compound & symmetry & case & method & result \\
\hline
Y₂NpTeHS₃ & P4/mmm, #123 & temperature: 300 & ML-r2SCAN+rVV10 & isotropic average of the lattice thermal conductivity tensor at 300 K without isotopic disorder (phonon Boltzmann equation, r2SCAN meta-GGA) 3.6 W m⁻¹ K⁻¹ \\
Cs₄AsYCl₁₂ & I4₁/amd, #141 & temperature: 300 K & ML-r2SCAN+rVV10 & monoisotopic lattice thermal conductivity 0.46 W m⁻¹ K⁻¹ \\
Li₂Ge₂Bi₁₀Te₃S₁₆ & P1̄, #2 & - & ML-r²SCAN & isotropic average of the lattice thermal conductivity tensor at 300 K without isotopic disorder (phonon Boltzmann equation, r2SCAN meta-GGA) 0.65 W m⁻¹ K⁻¹ \\
K₂TaAsO₆ & P23, #195 & - & ML-r²SCAN & isotropic average of the lattice thermal conductivity tensor at 300 K without isotopic disorder (phonon Boltzmann equation, r2SCAN meta-GGA) 1.17 W m⁻¹ K⁻¹ \\
Cs3Sc(PO4)2 & P-3m1 & - & ML-r²SCAN & isotropic average of the lattice thermal conductivity tensor at 300 K without isotopic disorder (phonon Boltzmann equation, r2SCAN meta-GGA) 1.41 W m⁻¹ K⁻¹ \\
Sc₂CuBiAsO₈ & P321, #150 & temperature: 300 K & ML-r²SCAN & monoisotopic lattice thermal conductivity 2.76 W m⁻¹ K⁻¹ \\
Sn₈Bi₈Sb₂O₃₃ & P2₁/c, #14 & temperature: 300 K & ML-r²SCAN & monoisotopic lattice thermal conductivity 2.35 W m⁻¹ K⁻¹ \\
orthorhombic NdBO₃ & - & temperature: 300 K & ML-r²SCAN & monoisotopic lattice thermal conductivity 4.5 W m⁻¹ K⁻¹ \\
Ga₂HgSe₂S₂ & Fmm2, #42 & temperature: 300 K & ML-r²SCAN & monoisotopic lattice thermal conductivity 1.39 W m⁻¹ K⁻¹ \\
BeP₂ & C2/c, #15 & temperature: 300 & ML-r²SCAN & isotropic average of the lattice thermal conductivity tensor at 300 K without isotopic disorder (phonon Boltzmann equation, r2SCAN meta-GGA) 93 W m⁻¹ K⁻¹ \\
Rb5Zr2F13 & C2/m & at 300 K & ML-r²SCAN & monoisotopic lattice thermal conductivity 0.74 W m⁻¹ K⁻¹ \\
Be4B6O12S & Pnma & at 300 K & ML-r²SCAN & monoisotopic lattice thermal conductivity 35 W m⁻¹ K⁻¹ \\
Mn₂SnSiSe₄ & Pbam, #55 & temperature: 300 & ML-r2SCAN+rVV10 & isotropic average of the lattice thermal conductivity tensor at 300 K without isotopic disorder (phonon Boltzmann equation, r2SCAN meta-GGA) 0.86 W m⁻¹ K⁻¹ \\
SrTb₂S₄ & Pnma, #62 & temperature: 300 K & ML-r2SCAN+rVV10 & monoisotopic lattice thermal conductivity 2.43 W m⁻¹ K⁻¹ \\
BiSc₃S₆ & P2₁/m, #11 & - & ML-r²SCAN & isotropic average of the lattice thermal conductivity tensor at 300 K without isotopic disorder (phonon Boltzmann equation, r2SCAN meta-GGA) 1.47 W m⁻¹ K⁻¹ \\
Sr₄P₂Po & I4̄2d, #122 & temperature: 300 K & ML-r2SCAN+rVV10 & monoisotopic lattice thermal conductivity 1.42 W m⁻¹ K⁻¹ \\